Task: estimate the ML-r²SCAN result for the (170) surface of ZnTi4N3 [Cmcm].
Answer: surface energy 1.8 J/m2

Q: What does ML-r2SCAN+rVV10 give for monoclinic Tl3PaV2Se6(0 1 0) surface [C2/m]?
A: The surface energy is 0.6 J/m2.

Task: estimate the ML-r²SCAN result for orthorhombic Na2CdF4(1 0 1) surface [Pbam].
Answer: surface energy 0.5 J/m2

Q: What does ML-r²SCAN give for cubic TbNi4Au(1 0 0) surface [F-43m]?
A: The surface energy is 1.9 J/m2.

Task: estimate the ML-r²SCAN result for the (001) surface of Sr5Si6As3 [P-1].
Answer: surface energy 0.6 J/m2

Q: What does ML-PBEsol give for the (10-10) surface of La3Pd4 [R-3]?
A: The surface energy is 1.1 J/m2.

Q: What does ML-r²SCAN give for hexagonal Ca7H12Cl2(21-30) surface [P-6]?
A: The surface energy is 0.7 J/m2.

Task: estimate the ML-r²SCAN result for monoclinic Sr2SmSi2N2(3 1 -1) surface [P21/m].
Answer: surface energy 0.8 J/m2

Task: estimate the ML-r²SCAN result for orthorhombic sodium dimolybdate(1 1 2) surface [Pmm2].
Answer: surface energy 0.5 J/m2

Task: estimate the ML-r2SCAN+rVV10 result for cubic CaGdBa2(1 1 1) surface [Fm-3m].
Answer: surface energy 0.5 J/m2

Task: estimate the ML-r2SCAN+rVV10 result for the (10-13) surface of Sc4SnTe7 [P-3m1].
Answer: surface energy 0.5 J/m2

Task: estimate the ML-r²SCAN result for the (116) surface of BaRhPdSi2 [I-4m2].
Answer: surface energy 0.9 J/m2